Machine-learning estimates, not calculations

With estimated r²SCAN+rVV10, we obtain for Pm-3m TiTc(111) on F-43m GaP(111)B (remark: this method failed a lab check: work of separation) an ideal work of separation of 4.26 J/m^2.

Calculations on Im-3m Li(111) on Cmcm NbB(001) with estimated r²SCAN+rVV10 yield an ideal work of separation of 2.42 J/m^2.

With estimated r²SCAN+rVV10, we obtain for a Mo5Ge3(110)/Pt(110) stack an ideal work of separation of 4.46 J/m^2.

Calculations on Pm-3m MgAu(111) on P63/mcm Zr5Si3(0001) with estimated r²SCAN+rVV10 yield an ideal work of separation of 3.26 J/m^2.

Calculations on a NdSb(100)/WSi2(001) stack with estimated r²SCAN+rVV10 yield an ideal work of separation of 1.96 J/m^2.

With estimated r²SCAN+rVV10, we obtain for a CrBr3(0001)/InPS4(100) stack an ideal work of separation of 0.17 J/m^2.

Calculations on CaTiO3(001) covered by Cu(111) with estimated r²SCAN+rVV10 (remark: this method failed a lab check: a work of adhesion's change between two substrates) yield an ideal work of separation of 0.92 J/m^2.

Calculations on a TlAgTe(001)/TeO2(101) stack with estimated r²SCAN+rVV10 yield an ideal work of separation of 0.61 J/m^2.

With estimated r²SCAN+rVV10, we obtain for a ScB12(110)/YB12(110) stack an ideal work of separation of 6.25 J/m^2.

Calculations on P-3m1 CaCd2Sb2(01-11) on P63/mmc BaNiO3(10-10) with estimated r²SCAN+rVV10 yield an ideal work of separation of 0.25 J/m^2.

With estimated r²SCAN+rVV10, we obtain for a MgCl2(0001)/SiC2N4(111) stack an ideal work of separation of 0.33 J/m^2.

Calculations on a SrNbO3(101)/HoN(100) stack with estimated r²SCAN+rVV10 (remark: this method failed a lab check: work of separation) yield an ideal work of separation of 2.9 J/m^2.